A fitted model's guesses for materials that may not exist (not simulated directly):

[ML-DFT-HSE06] Sr3MgO4 (Pnnm): estimated band gap = 4.45 eV
[ML-GW (G₀W₀@r2SCAN)] Ca3P6O6N8 (P-3): estimated band gap = 7.06 eV
[ML-DFT-HSE06] tetragonal Cs4BaAg2AsRhCl18 (P4mm, tetragonal): estimated band gap = 0.81 eV
[ML-DFT-HSE06] triclinic RbKCo2Br8 (P1, triclinic): estimated band gap = 2.05 eV
[ML-PBE0] Hf7Nb(P2O7)8 (P-1): estimated band gap = 2.97 eV
[ML-DFT-HSE06] orthorhombic K2ZrP2 (Ibam, orthorhombic): estimated band gap = 1.51 eV
[ML-DFT-HSE06] monoclinic Rb4U3O8(VO4)2 (P2_1/m, monoclinic): estimated band gap = 3.75 eV
[ML-GW (G₀W₀@HSE06)] rhombohedral BaRa2NiMo2O10 (R-3m, rhombohedral): estimated band gap = 4.24 eV